Rough figures, taken from calculations and perturbed at random.

The entry for Bi dissolved in W at 600 K records the approximate r2SCAN meta-GGA segregation energy at the deepest site as about -3.0 eV.
The binding energy (positive if they attract) (Na_Zn(-1) + S_O(0) → Na_Zn–S_O(-1)) that approximate HSE06 hybrid DFT assigns to Na on Zn's site next to S on O's site in wurtzite ZnO (P63mc) (remark: a level of Na_Zn may be missing) is -0.33 eV.
The short answer is that the approximate HSE06 hybrid DFT binding energy (positive if they attract) (between neutral defects) for Si on Al's site next to a vacancy of O in θ-Al2O3 (C2/m) is 1.3 eV.
As for WSSe/PbI2 bilayer (remark: this method failed a lab check: barrier for holes), the hole barrier from the lower sheet into the upper with approximate r²SCAN+rVV10 with HSE06 band edges comes out at -1.38 eV.
The approximate HSE06 + spin-orbit coupling number for the hole barrier from the first layer into the second of the junction between InAs1−xPx (x = 0.3125) and InxAl1−xAs (x = 0.875) grown on InAs0.6875P0.3125(001) is about 0.07 eV.
For a system consisting of Al on Zn's site next to interstitial H in InGaZnO4 (P2/m, an ordered alloy) (remark: at or just beyond a band edge in HSE06), the approximate r2SCAN meta-GGA transition level above valence band (+2/0) is 1.91 eV.
If you need the binding energy (positive if they attract) (between neutral defects) for the complex formed by a N-for-Te substitution and a N-for-Te substitution in ZnTe (zinc telluride) (remark: a lower state of N_Te–N_Te(-1) may be missing), approximate HSE06 hybrid DFT gives about -0.58 eV.
For the binding energy (positive if they attract) (between neutral defects) for N on O's site next to Si on Hf's site in monoclinic HfO2 (P21/c), the approximate HSE06 hybrid DFT value is 1.05 eV.
If you need the segregation energy (from the interior of Si0.75Ge0.25) for substitutional N on Ge or Si sites at the Si/Si0.75Ge0.25(001) heterointerface (areal density 1.66 × 10¹⁴ cm⁻²) (remark: another sort of site lies lower; the alloy is an ordered stand-in; a nearly equal site gives another shift), approximate r2SCAN meta-GGA gives about 0.03 eV.
The table lists the approximate HSE06 hybrid DFT binding energy (positive if they attract) (between neutral defects) for a P-vacancy complex in diamond (carbon) as about 8.05 eV.
